Machine-learning estimates, not calculations

We ran estimated HSE on Hf on In's site next to Re on In's site in InGaZnO4 (space group P2/m) (an ordered alloy) and found that its pair binding energy for Hf_{In}^• + Re_{In}^••• -> (Hf_{In}-Re_{In})^•••• (positive = bound) is -0.63 eV.
We ran estimated HSE on Sn on La's site next to Zr on La's site in hexagonal La2O3 (space group P-3m1) (remark: shallow levels aren't counted) and found that its (0/2-) thermodynamic transition level above the valence band edge is 4.71 eV.
We ran estimated HSE on the fluorine–lithium complex (F_{S}–Li_{i}) in 2H-MoS2 and found that its pair binding energy for F_{S}^• + Li_{i}^• -> (F_{S}-Li_{i})^•• (positive = bound) is -0.35 eV.
We ran surrogate HSE on the yttrium–cobalt complex (Y_{B}–Co_{i}) in zinc blende BAs and found that its pair binding energy for Fermi energy at the conduction band edge (positive = bound) is 0.28 eV.
We ran ML-estimated HSE on the nitrogen–sodium complex (N_{Se}–Na_{W}) in 2H-WSe2 and found that its pair binding energy for N_{Se}^× + Na_{W}^× -> (N_{Se}-Na_{W})^× (positive = bound) is 0.89 eV.
We ran ML-estimated HSE on the gold–copper complex (Au_{Si}–Cu_{i}) in c-Si and found that its pair binding energy for neutral pair from neutral constituents (positive = bound) is 1.22 eV.
When Li on Ga's site next to interstitial Ni in wurtzite GaN (space group P63mc) is calculated with ML-estimated HSE (remark: shallow levels aren't counted), the (0/-) thermodynamic transition level above the valence band edge is 1.86 eV.
We ran ML-predicted HSE on the oxygen–potassium complex (O_{N}–K_{i}) in c-BN and found that its pair binding energy for O_{N}^• + K_{i}^• -> (O_{N}-K_{i})^•• (positive = bound) is -1 eV.
When the vacancy–copper complex (Vac_{Zr}–Cu_{i}) in ZrHfO4 (space group Pc, No. 7) (ordered arrangement of the alloy atoms) is calculated with estimated HSE, the pair binding energy for Vac_{Zr}′ + Cu_{i}^•• -> (Vac_{Zr}-Cu_{i})^• (positive = bound) is 2.53 eV.
When C on Hf's site next to Se on O's site in HfSiO4 (space group I41/amd) is calculated with ML-estimated HSE (remark: shallow levels aren't counted), the (2+/0) thermodynamic transition level above the valence band edge is 1.86 eV.
We ran ML-HSE on the fluorine–tantalum complex (F_{O}–Ta_{Ge}) in rutile GeO2 and found that its pair binding energy for F_{O}^• + Ta_{Ge}^• + 2 e⁻ -> (F_{O}-Ta_{Ge})^× (positive = bound) is -0.28 eV.
When migration of the Be_{Y}–Vac_{Y} pair in rhombohedral YOF (4- charge state) is calculated with estimated HSE, the migration barrier is 2.3 eV.
When the arsenic–rhenium complex (As_{Al}–Re_{Al}) in α-Al2O3 is calculated with estimated HSE (remark: shallow levels aren't counted), the (-/2-) thermodynamic transition level above the valence band edge is 5.78 eV.
We ran ML-predicted HSE on the gold–fluorine complex (Au_{Ge}–F_{i}) in diamond-cubic Ge (space group Fd-3m, No. 227) and found that its pair binding energy for Au_{Ge}′ + F_{i}′ -> (Au_{Ge}-F_{i})′′ (positive = bound) is 0.18 eV.
When the calcium–lutetium complex (Ca_{Sn}–Lu_{Sn}) in tetragonal rutile SnO2 is calculated with estimated HSE, the pair binding energy for Ca_{Sn}^• + Lu_{Sn}^× -> (Ca_{Sn}-Lu_{Sn})^• (positive = bound) is 1.36 eV.
We ran surrogate HSE on the gallium–carbon complex (Ga_{Al}–C_{i}) in wurtzite AlN (space group P63mc, No. 186) and found that its pair binding energy for Ga_{Al}^× + C_{i}′′ -> (Ga_{Al}-C_{i})′′ (positive = bound) is 0.18 eV.